At the ML-DFT (r2SCAN) level, Al7Pd3NO16 (P-1) shows a shear modulus μ of 113 GPa.

At the ML-DFT (r2SCAN) level, cubic TiV2Mg (F-43m) shows a shear modulus μ of 40 GPa.

According to ML-DFT (r2SCAN), monoclinic Tb2V6Zn4In2Se2O29 (C2) has a shear modulus μ of 40 GPa.

According to ML-r²SCAN+U, Ba3InSb2O9 (P-3m1) has a shear modulus μ of 85 GPa.

At the ML-DFT (r2SCAN) level, Sc3HfNi4 (I4/mmm) shows a shear modulus μ of 52 GPa.

At the ML-DFT (r2SCAN) level, tetragonal Ti3S (P42/n) shows a shear modulus μ of 78 GPa.

According to ML-r²SCAN+rVV10, orthorhombic RbLuCuSe3 (Cmcm) has a shear modulus μ of 17 GPa.

According to ML-DFT (r2SCAN), cubic ZrTaW4 (F-43m) has a shear modulus μ of 104 GPa.

According to ML-DFT (r2SCAN), hexagonal Nb4AsN2O (P-6m2) has a shear modulus μ of 124 GPa.

At the ML-DFT (r2SCAN) level, Mn4Cd2Ag3P3O12 (P-1) shows a shear modulus μ of 27 GPa.

At the ML-r²SCAN+rVV10 level, orthorhombic TiSiPbO6 (Cmce) shows a shear modulus μ of 101 GPa.

At the ML-r²SCAN+rVV10 level, rhombohedral Ca3Pr8CdI8 (R-3m) shows a shear modulus μ of 17 GPa.

According to ML-r²SCAN+rVV10, tetragonal Ag2TeI4 (I4/m) has a shear modulus μ of 7 GPa.

According to ML-DFT (r2SCAN), Pt2Ti4VN4 (P2/m) has a shear modulus μ of 118 GPa.

According to ML-DFT (r2SCAN), monoclinic Sc2Mg2Ga3 (C2/m) has a shear modulus μ of 42 GPa.

According to ML-DFT (r2SCAN), tetragonal AgCuBeSiS4 (I-4) has a shear modulus μ of 34 GPa.

At the ML-DFT (r2SCAN) level, cubic S3AlAu4 (P-43m) shows a shear modulus μ of 11 GPa.

According to ML-DFT (r2SCAN), HfTaN (P-3m1) has a shear modulus μ of 122 GPa.

At the ML-r²SCAN+rVV10 level, K3Na3CaLa3Y3Te13 (P-3m1) shows a shear modulus μ of 19 GPa.

At the ML-DFT (r2SCAN) level, monoclinic ordered TlTa0.5Nb0.5O2 (Cc) shows a shear modulus μ of 52 GPa.

At the ML-r²SCAN+rVV10 level, monoclinic PdIrO4 (P2/m) shows a shear modulus μ of 89 GPa.

According to ML-r²SCAN+D4, TiTaSe4 (P2/m) has a shear modulus μ of 26 GPa.

At the ML-DFT (r2SCAN) level, ScNb4C4 (C2/m) shows a shear modulus μ of 155 GPa.

According to ML-DFT (r2SCAN), orthorhombic Y3CTe2 (Immm) has a shear modulus μ of 46 GPa.